compound, functional, interfacial energy σ [J m⁻²]
ScSi contact to InGaAs2 (001), ML-r²SCAN, -0.3
HfOs contact to F-terminated diamond (001), ML-r²SCAN, -1.7
Ca2In on CdTe(001), ML-r²SCAN, -1.9
GdSi contact to ZnO (000-1), ML-r²SCAN, -4.2
Mn5Ge3 contact to InGaAs2 (110), ML-r²SCAN, 2.1
Ca2In on InGaAs2(001), ML-r²SCAN, -1.3
YPt2 contact to AlP (001), ML-r²SCAN, 0.5
K on 3C-SiC(001), ML-r²SCAN, 1.9
ScZn contact to InAlP2 (110), ML-r²SCAN, -0.8
TiC contact to AlGaAs2 (110), ML-r²SCAN, 0.8
Nb3Pb contact to β-Ga2O3 (100), ML-r²SCAN, -0.2
ZrAl3 contact to BeTe (110), ML-r²SCAN, 1.0
Ni4B3 contact to Ga2AsSb (001), ML-r²SCAN, 1.1
TiPt3 contact to Ge (110), ML-r²SCAN, 0.5
Sc3CoC4 contact to F-terminated diamond (111), ML-r²SCAN, -5.1
ZrRu on F-terminated diamond(001), ML-r²SCAN, -2.1
Cd contact to CdTe (110), ML-r²SCAN, 0.4
Mo8P5 contact to diamond (001), ML-r²SCAN, 4.2
Ti4P3 contact to Ge (110), ML-r²SCAN, 1.1
Er3Si5 contact to CdTe (001), ML-r²SCAN, 0.0
Ni2Si contact to AlGaN2 (0001), ML-r²SCAN, 2.0
Sc5Sn3 contact to AlGaAs2 (001), ML-r²SCAN, -0.6
"Ni5Ga3 contact to Si (111), with S segregated at the interface", ML-r²SCAN, 0.1
LaRu2 contact to ZnSe (110), ML-r²SCAN, -1.7
CrB contact to AlN (000-1), ML-r²SCAN, 3.6
LaGa2 contact to BeTe (110), ML-r²SCAN, -0.3
Ti contact to BP (110), ML-r²SCAN, -0.9
α-FeSi2 contact to 3C-SiC (001), ML-r²SCAN, 2.0
ScAs contact to SiGe (110), ML-r²SCAN, 1.0
ZrZn2 contact to InAs (001), ML-r²SCAN, 0.1
TaV2 contact to AlN (10-10), ML-r²SCAN, 2.2
ZrOs2 contact to Ge (110), ML-r²SCAN, 0.5